Machine-learning estimates, not calculations

Calculations on the (Te_N + Ca_Ga) complex in wurtzite GaN (P63mc, No. 186) with surrogate HSE06 hybrid DFT (remark: shallow levels aren't counted) yield an ε(4+/3+) − E_v of 0.08 eV.
Calculations on the (N_i + W_Al) complex in corundum (Al2O3) with ML-predicted HSE06 hybrid DFT (remark: shallow levels aren't counted) yield an ε(2+/+) − E_v of 3.19 eV.
With ML-predicted HSE06 hybrid DFT, we obtain for the (Re_Zr + Ca_Hf) complex in ordered Hf0.5Zr0.5O2 (Pc, No. 7) (ordered alloy phase) (remark: shallow levels aren't counted) an ε(2+/+) − E_v of 0.44 eV.
Calculations on the (Mg_C + Bi_Si) complex in 4H-SiC (P63mc, No. 186) with ML-predicted HSE06 hybrid DFT (remark: shallow levels aren't counted) yield an ε(+/0) − E_v of 1.17 eV.